Q: What does ML-r²SCAN with HSE06's shift give for amorphous Cu78La14Si8 oxide (remark: a learned potential made the glass; this method failed a lab check)?
A: The predicted Tauc optical gap is 3.53 eV.

Task: estimate the ML-r²SCAN with HSE06 band edges result for a nitrogen dopant on a selenium site in Ag2GeBSe4 (space group No. 82) (remark: further charges may be stable).
Answer: transition level ε(0/1-) measured from the VBM 0.06 eV

Task: estimate the ML-r²SCAN+rVV10 result for the trigonal neodymium oxyselenide (01-11)/orthorhombic Ag2GeS3(110) interface, fit 2 (remark: this method failed a lab check).
Answer: interfacial work of separation 0.66 J/m²

Q: What does ML-r²SCAN+rVV10 give for Cs4Ba2U3Ag3Se12 (space group P-1)?
A: The effective mass (holes) is 4.4 m_0.

Q: What does ML-DFT (r2SCAN) give for amorphous silicon boron phosphorus oxide (B/(Si+B+P) = 0.18, P/(Si+B+P) = 0.13) (remark: a learned potential made the glass)?
A: The zero-frequency dielectric constant is 3.83.

Task: estimate the ML-DFT (r2SCAN) result for Ir2SnZr2Ca2Ba (space group No. 186).
Answer: electrical resistivity at 300 K 78 μΩ·cm

Task: estimate the ML-r²SCAN+rVV10 result for a C12H9GdN2O8(110) slab (space group No. 9).
Answer: E_vac − E_VBM 6.27 eV

Task: estimate the ML-r²SCAN+rVV10 result for Zn2Sr5Sb5 (space group No. 166).
Answer: ΔH_f -1.00 eV per atom

Q: What does ML-r²SCAN+rVV10 give for a Sn2RhSb3(100) slab (space group No. 9)?
A: The γ_surf is 0.76 J/m².

Task: estimate the ML-r²SCAN+U result for a Ti3MgO8(101) slab (space group No. 12).
Answer: E_vac − E_VBM 7.04 eV

Q: What does ML-DFT (r2SCAN) give for a Ga6ZnAg2(010) slab (space group No. 12)?
A: The workfunction is 4.35 eV.

Task: estimate the ML-DFT (r2SCAN) result for the (20-1) surface of Sr2As2O7 (space group C2/m).
Answer: E_vac − E_VBM 6.71 eV